Estimates, from a fitted model

Table. ML-estimated band gap [eV].
PdP0.15I1.85O6 (Pbca) = 1.50
Pd3Se5 = 0.52
AgNbS3 (Pnma) = 0.81
Na6W6S2O25 = 4.02
Ag0.5Se0.5 = 0.82
K6Hf3Cd2SSe10 = 2.20
InTe3Sn = 0.75
KZnSbSe3 = 1.75